These calculated values have been blurred a little, so none is exact

S on O's site next to interstitial N in monoclinic HfO2 (P21/c) was studied in approximate HSE06 (remark: S_O–N_i(+8) may not be converged; S_O–N_i(+6) may not be converged; S_O–N_i can rearrange into a lower defect; a level of S_O–N_i may be missing), where its (8+/6+) charge transition level above the VBM equals 0.73 eV. A Ge–O defect pair (Ge_Al–O_N) in Al1 N1 was studied in approximate HSE06, where its (2+/0) charge transition level above the VBM equals 3.17 eV. Within approximate HSE06, a Cl–Ga defect pair (Cl_C–Ga_Si) in 4H-SiC is found to have a (0/-) charge transition level above the VBM of 3.14 eV. A Ga–H defect pair (Ga_Si–H_i) in alpha-quartz SiO2 (P3_221) was studied in approximate HSE06, where its binding energy (positive = bound) for Fermi energy at the valence band edge equals 0.7 eV. A C–Y defect pair (C_O–Y_Al) in sapphire (Al2O3) was studied in approximate HSE06 (remark: the host may rearrange around C_O–Y_Al(+2)), where its (2+/+) charge transition level below the CBM equals 4.41 eV. The N–vacancy pair (N_Si–v_Si) in Si was studied in approximate HSE06, where its binding energy (positive = bound) for (N_Si-v_Si)^{0} formed from N_Si^{0} + v_Si^{0} equals 2.04 eV. Within approximate HSE06, In on Ga's site next to Li on Ga's site in wurtzite GaN (P63mc) is found to have a (-/2-) charge transition level above the VBM of 0.79 eV. Within approximate HSE06, Ti on Ga's site next to a vacancy of O in beta-Ga2O3 (C2/m) is found to have a binding energy (positive = bound) for (Ti_Ga-v_O)^{+} formed from Ti_Ga^{+} + v_O^{0} of -0.31 eV.